Throughout this document, values are a machine-learned model's estimates of what the named functional would produce, not calculations or measurements. Some random noise has been added.

This section concerns the Nb_i defect at an interface site in the TiAl/Si(111) stack (remark: an idealized interface), whose interface segregation energy in ML-estimated DFT (r2SCAN) is -2.21 eV.
The relaxed film-substrate work of separation obtained with ML-estimated r2SCAN+rVV10 for the interface between TiN(001) and ThO2(110) (fluorite type) containing 12.1 oxygen atoms per square nanometre (remark: this method failed a lab check: a work of adhesion's change between two substrates) is 0.43 J m⁻².
ML-estimated DFT (r2SCAN) dopant segregation energy (positive if the dopant prefers the semiconductor interior to every interface site) for aluminum on a host lattice site at the boundary between Si(001) and a film of amorphous Ga0.7La0.3O1.5 (remark: an idealized interface; a learned potential made the glass): about -1.0 eV.
In the ML-estimated hybrid DFT (HSE06) description of a cluster of three S substituted next to a vacancy in α-germanium with an extra chromium atom between lattice sites attached, the neutral-interstitial binding energy is 2.2 eV.
If ML-estimated hybrid DFT (HSE06) is used for the copper–ruthenium complex (Cu$_{Si}$–Ru$_{Ge}$) in zinc-blende Si$_{0.5}$Ge$_{0.5}$ (No. 216, alloy with ordered site occupancy), the resulting binding energy of the complex (> 0 is attractive) for neutral defects is 0.8 eV.
Density functional theory with ML-estimated hybrid DFT (HSE06) puts the Eb (energy released on pairing) for neutral defects for a substitutional Cl impurity at the Se site complexed with a substitutional Bi impurity at the Zn site (Cl_Se–Bi_Zn) in ZnSe at 1.32 eV.
For a N–Ru defect pair (N_O–Ru_Al) in corundum (Al2O3), ML-estimated hybrid DFT (HSE06) gives the binding energy (positive if they attract) (between neutral defects) as 1.43 eV.
For a vacancy with one S and two Mg on neighbouring lattice sites in diamond-cubic Ge (Fd-3m), we find the ML-estimated hybrid DFT (HSE06) total complex binding energy (summed formation energies of the neutral constituents minus that of the neutral cluster) to be about 5.03 eV.
The table lists the ML-estimated r2SCAN+rVV10 interfacial work of separation for Pd(111) deposited over 2.3e14 atoms/cm² of carbon on Hf-terminated SrHfO3(101) (orthorhombic perovskite type) (remark: this method failed a lab check: a work of adhesion's change between two substrates) as 1.3 J m⁻².
The ML-estimated hybrid DFT (HSE06) result for the binding energy (cost of moving the two defects far apart, all species neutral) of a complex of substitutional lanthanum on the Mo site and niobium at a site normally held by Mo at nearest-neighbour separation in 1L MoS2 is 0.6 eV.
Result for an extra chromium atom between lattice sites at the Si(001) face beneath a layer of ZrW2 (relaxed from COD 1540828) (remark: an idealized interface), ML-estimated DFT (r2SCAN) level, segregation energy per dopant atom: -2.4 eV.
